Formula & Space group & Method & Result \\
\hline
Sc$_4$NbCo$_5$ & P4/mmm & ML-r2SCAN & longitudinal sound speed 5.8 km/s \\
CaAs$_2$GeO$_6$ & R-3 & ML-r2SCAN & Young's modulus 96 GPa \\